Rough figures, taken from calculations and perturbed at random.

According to approximate HSE06, the transition level (+/-) below Ec for a P_Te center in zinc-blende CdTe (F-43m) (remark: the host may rearrange around P_Te(+1)) equals 0.99 eV.
Turning to a nearest-neighbor Y_Hf–Ta_Hf pair in monoclinic HfO2 (P21/c), the approximate HSE06 donor level (+/0) below Ec amounts to about 5.1 eV.
In this work, the transition level (0/2-) below Ec for a nearest-neighbor H_i–P_Si pair in alpha-quartz SiO2 (P3221) (remark: the host may rearrange around P_Si–H_i(-2)) at the approximate HSE06 level is about 0.73 eV.
Result for C on Si's site next to C on Si's site in alpha-quartz SiO2 (P3221) (remark: C_Si–C_Si(0) may not be converged), approximate HSE06 level, donor level (+/0) below Ec: 5.3 eV.
According to approximate HSE06, the acceptor level (0/-) below Ec for a nearest-neighbor Mg_B–Al_B pair in h-BN (remark: Al_B–Mg_B(0) has rearranged away from the named sites; Al_B–Mg_B(-1) is lower with its parts further apart) equals 4.2 eV.
The approximate HSE06 number for the donor level (+/0) below Ec of a nearest-neighbor F_O–Al_Hf pair in HfO2 (Pca21) is 5.33 eV.
For reference, the approximate HSE06 donor level (+/0) below Ec for As on Ge's site next to As on Ge's site in diamond-cubic Ge (Fd-3m) is about 0.1 eV.
Our approximate HSE06 estimate of the acceptor level (0/-) below Ec for a nearest-neighbor Zn_Ga–Mg_Zn pair in InGaZnO4 (P2/m, alloy in an ordered configuration) is 1.8 eV.
Question: For a nearest-neighbor Sn_Hf–S_O pair in m-HfO2 (remark: the host may rearrange around S_O–Sn_Hf(+6); S_O–Sn_Hf(+6) may not be converged; a level of S_O–Sn_Hf may be missing), what is the transition level (6+/4+) below Ec in approximate HSE06? Answer: about 4.86 eV.
The approximate HSE06 double acceptor level (-/2-) below Ec for a nearest-neighbor V_N–Mg_Al pair in wurtzite AlN (P63mc) is about -0.2 eV.
For a Zn_Al center in w-AlN, approximate HSE06 gives the acceptor level (0/-) below Ec as about 4.6 eV.
The approximate PBE0 value of the transition level (+/-) below Ec for a nearest-neighbor H_i–V_O pair in beta-Ga2O3 (C2/m) (remark: the atom fills the vacancy; at or just beyond a band edge in HSE06) is 1.0 eV.
Property: double donor level (2+/+) below Ec; system: a nearest-neighbor V_O–V_O pair in HfSiO4 (I41/amd); approximate HSE06 value: 3.89 eV.
Approximate HSE06 | a F_i center in diamond cubic Si | transition level (+/-) below Ec | about 1.05 eV
When a nearest-neighbor Hf_Al–Hf_Al pair in rhombohedral perovskite LaAlO3 (remark: the host may rearrange around Hf_Al–Hf_Al(0)) is treated with approximate HSE06, the transition level (2+/0) below Ec is 0.51 eV.
Q: What is the approximate HSE06 acceptor level (0/-) below Ec for F on O's site next to Ti on Hf's site in HfO2 (Pca21)? A: 1.0 eV.
Modelling C on Ga's site next to Sn on Ga's site in wurtzite GaN (P63mc) with approximate HSE06, one finds that the transition level (2+/0) below Ec is about 0.86 eV.
Based on approximate HSE06, the double acceptor level (-/2-) below Ec for a nearest-neighbor Fe_Ga–Be_Ga pair in monoclinic Ga2O3 is estimated at about 0.2 eV.
